Estimates, from a fitted model

# ML-estimated heat of formation [eV/atom]; ML-estimated melting point [K]; ML-estimated Vickers hardness [GPa]; ML-estimated atomic volume Ω [Å³]; ML-estimated maximum zone-centre phonon frequency [cm⁻¹]
ClCuLi | -1.12 805 1.25 16.40 348
B3Mn5 | -0.38 1846 15.4 9.19 677
NaGdH4 | -0.52 1000 2.20 11.91 1305
AgCPS | 0.18 717 2.30 19.16 1500
Bi2Ho | -0.67 1339 1.47 29.0 130
Cl4DyRb | -2.52 971 0.61 30.7 263
PdTa2 | -0.22 2172 4.86 16.84 226
Cu5Pb3 | 0.08 824 2.82 17.63 210
K0.17Cs0.83Cl | -2.29 883 0.244 36.2 139
Cr2Ir | -0.10 2076 7.4 12.83 296
P4/nmm BaHN | -0.72 951 3.02 17.70 2847
B4Sc | -0.61 2906 31.9 9.20 1184
DyFO | -4.22 2429 6.0 13.18 509
F6IMn | -2.05 594 1.80 15.75 595
Rb3BH6 | -0.35 712 1.41 18.12 2231
CoS3 | -0.44 1137 7.8 15.52 475
Ba2O8SW | -2.63 1501 2.87 15.32 1205
Al3Nb5 | -0.30 2058 9.3 17.01 427
Cl5P | -0.75 252 0.66 28.0 608
Ni0.74Zn0.26O | -1.39 1940 6.4 9.39 538
As2Be3 | -0.28 1766 6.0 14.31 602
ZnH8Cl2O4 | -1.13 505 0.78 11.02 3296
MnRhBr5 | -0.79 725 1.24 27.8 259
VS0.3129Se0.7301 | -1.01 1936 3.82 16.15 349
MgNi | -0.15 1271 2.05 14.40 287
Be3B7H27 | -0.08 320 2.01 9.62 2791
CCrO3 | -1.87 1462 8.8 9.39 1462
Sm2Mn2O7 | -2.89 1982 13.1 11.45 680
Cl16Mo3 | -0.89 443 1.10 26.0 455
AgHN | 0.32 566 1.76 12.20 2493
Er4Hf4O20PbSe2 | -3.02 1816 7.2 13.10 836
H2Li2MoO5 | -1.87 783 2.17 11.97 2117